{"formula": "trigonal Cs2AmTlV2S2O14", "sg": "P-3, no. 147", "xc": "ML-r2SCAN shifted to the HSE06 gap", "optical birefringence at 589 nm": 0.018}
{"formula": "triclinic In4Si2Ag3P3S13", "sg": "P1, no. 1", "xc": "ML-r2SCAN+rVV10 shifted to the HSE06 gap", "optical birefringence at 589 nm": 0.19}
{"formula": "rhombohedral Cu(OH)F", "sg": "R3m, no. 160", "xc": "ML-r2SCAN+U+rVV10 shifted to the HSE06 gap", "optical birefringence at 589 nm": 0.09}
{"formula": "triclinic CaBi6O4(AsO4)4", "sg": "P-1, no. 2", "xc": "ML-r2SCAN shifted to the HSE06 gap", "optical birefringence at 589 nm": 0.05}
{"formula": "rhombohedral Na3LiFeTaO6", "sg": "R-3, no. 148", "xc": "ML-r2SCAN+U shifted to the HSE06 gap", "optical birefringence at 589 nm": 0.08}
{"formula": "BaMn2PN", "sg": "Cmcm", "xc": "ML-r2SCAN shifted to the HSE06 gap", "optical birefringence at 589 nm": 0.7}
{"formula": "triclinic BaAu2InTeS3", "sg": "P1, no. 1", "xc": "ML-r2SCAN+rVV10 shifted to the HSE06 gap", "optical birefringence at 589 nm": 0.6}
{"formula": "SrY2O4", "sg": "P21", "xc": "ML-r2SCAN shifted to the HSE06 gap", "optical birefringence at 589 nm": 0.03}
{"formula": "monoclinic Zn(C3)2", "sg": "C2, no. 5", "xc": "ML-r2SCAN shifted to the HSE06 gap", "optical birefringence at 589 nm": 1.4}
{"formula": "monoclinic RbInS4", "sg": "P21/c, no. 14", "xc": "ML-r2SCAN+rVV10 shifted to the HSE06 gap", "optical birefringence at 589 nm": 0.21}
{"formula": "monoclinic Hf8H12CdN6S4", "sg": "P21/c, no. 14", "xc": "ML-r2SCAN+rVV10 shifted to the HSE06 gap", "optical birefringence at 589 nm": 0.17}
{"formula": "monoclinic CsRbPtS2", "sg": "Cc, no. 9", "xc": "ML-r2SCAN+rVV10 shifted to the HSE06 gap", "optical birefringence at 589 nm": 0.7}